Estimates, from a fitted model

For each compound: ML-estimated Debye temperature [K]; ML-estimated formation energy [eV per atom]
BaSiP | 290 -0.85
P₂Rh₃ | 350 -0.76
ReIn₁₂ intermetallic | 160 0.00
Mg₃Sb₂Si₁₈ | 460 -0.04
LaTeP | 250 -1.42
CrAs0.29Sb0.71 | 340 -0.12
Sr2CuTe0.39W0.61O6 | 390 -2.38
calcium niobium oxide CaNb₆O₁₆ | 470 -2.93